Task: estimate the ML-r²SCAN result for Hf<sub>3</sub>MoO<sub>9</sub> (P-1).
Answer: electron band mass 6.3 m_e

Q: What does ML-r²SCAN give for LiBaMg<sub>2</sub>AlGe<sub>3</sub>O<sub>10</sub>F<sub>2</sub> (P1)?
A: The electron band mass is 0.47 m_e.

Task: estimate the ML-r²SCAN+rVV10 result for MgAl<sub>2</sub>Te<sub>3</sub>O (P1).
Answer: electron band mass 0.36 m_e

Task: estimate the ML-r²SCAN+rVV10 result for Ca<sub>3</sub>GaSb<sub>3</sub> (Pnma).
Answer: electron band mass 0.31 m_e

Task: estimate the ML-r²SCAN+rVV10 result for KSr<sub>2</sub>AcS<sub>4</sub> (P2/m).
Answer: electron band mass 0.52 m_e

Q: What does ML-r²SCAN+rVV10 give for AuPSe4 (P-1)?
A: The electron band mass is 0.95 m_e.

Task: estimate the ML-r²SCAN+rVV10 result for Na<sub>4</sub>Ta<sub>2</sub>S<sub>11</sub> (P-1).
Answer: electron band mass 2.9 m_e

Task: estimate the ML-r²SCAN result for Mg<sub>5</sub>ZnSe<sub>4</sub>S<sub>2</sub> (P6<sub>3</sub>/mmc).
Answer: electron band mass 0.34 m_e

Q: What does ML-r²SCAN+rVV10 give for Ge<sub>11</sub>H<sub>9</sub>N<sub>3</sub>O<sub>2</sub>Zn (P2<sub>1</sub>)?
A: The electron band mass is 0.81 m_e.

Task: estimate the ML-r²SCAN result for (NH<sub>4</sub>)<sub>3</sub>Y<sub>2</sub>(PO<sub>4</sub>)<sub>3</sub> (P-3m1).
Answer: electron band mass 0.61 m_e

Task: estimate the ML-r²SCAN result for In<sub>3</sub>Ir<sub>5</sub>S<sub>12</sub> (C2/c).
Answer: electron band mass 0.88 m_e

Q: What does ML-r²SCAN+U give for Sn2P2O7 (C2/m)?
A: The electron band mass is 0.75 m_e.